Output of a DFT surrogate for known or invented materials (not calculations)

bilayer P2Se3 was studied in ML-r²SCAN+rVV10 (remark: this method failed a lab check), where its work of separation W_sep equals 0.267 J m⁻². monoclinic Ca2NiMoO6(010) surface in P2_1/c (from the bulk band edges) was studied in ML-HSE06 hybrid DFT, where its ionization potential (IP) equals 7.42 eV. Within ML-r2SCAN meta-GGA, amorphous Co75Fe7B14Ta4 (remark: a learned potential made the glass) is found to have a ρ of 9.05 g/cm3. amorphous Ir59Mo16B16Hf9 was studied in ML-r2SCAN meta-GGA (remark: a learned potential made the glass), where its ΔE_form equals -0.26 eV atom⁻¹. triclinic Bi2TeO5 in P-1 was studied in ML-HSE06 hybrid DFT, where its estimated E_gap equals 3.24 eV. Within ML-r2SCAN meta-GGA, Co3Ni5 in P-6m2 is found to have an estimated E_gap of 0.00 eV. Within ML-r²SCAN+rVV10, monolayer MoSi2N4 on NbS2 is found to have a work of separation without relaxation of 0.32 J m⁻². Within ML-r2SCAN meta-GGA, orthorhombic La6AlZn3In2Ir6(010) surface in Cmmm is found to have a vacuum work function of 2.87 eV.